Predictions of a model fitted to DFT for possibly hypothetical materials:

interface between crystalline Tc and a-HfSiO₄, interfacial oxygen 7 nm⁻² by ML-r²SCAN (remark: a learned potential made the glass; this method failed a lab check) => metal gate effective work function 5.3 eV
amorphous Nb-Y-O (cation ratio Nb:Y = 82:18) by ML-r2SCAN+rVV10 (remark: a learned potential made the glass) => elastic modulus (E) 74 GPa
Ge4 Sc1 Sr3 Y2 [P4̄m2, #115] by ML-r²SCAN => predicted electronic band gap 0.0 eV
monolayer WS₂ in contact with NbN(100) by ML-r2SCAN+rVV10 with HSE06 band edges (remark: this method failed a lab check) => φBn 0.2 eV
Cs1 F6 Na1 Rb1 Tl1 [P3̄1c, #163] by ML-r²SCAN => predicted electronic band gap 4.5 eV
Fe4Ti3O12 [Pc], at 300 K by ML-r²SCAN => κ_lat without phonon-isotope scattering 4 W/(m K)
F10 La3 Rb1 [Fm3̄m, #225] by ML-r²SCAN => formation enthalpy -3.9 eV atom⁻¹
V₃Pd/ZnO(101̄0) metal-semiconductor junction by ML-r2SCAN with HSE06 band edges (remark: this method failed a lab check) => φBn -0.2 eV
K2 O7 Sb4 [C2/c, #15], at 300 K by ML-r²SCAN => κ_lat without phonon-isotope scattering 1.0 W/(m K)
Ag1 As3 Cu4 Nd1 O26 P5 [C2/c, #15] by ML-r2SCANh => formation enthalpy -1.8 eV atom⁻¹
NaTa₀.₇₅Sb₀.₂₅O₃/KTaO₃ heterojunction, strained to AgNbO₃ (001) by an ML model of a dielectric-dependent hybrid + spin-orbit coupling (remark: this method failed a lab check) => electron barrier from the first layer into the second layer -0.6 eV
S1 Se1 Th1 [R3m, #160], (011̄5) surface plane by ML-r2SCAN+rVV10 => surface energy γ 0.7 J/m2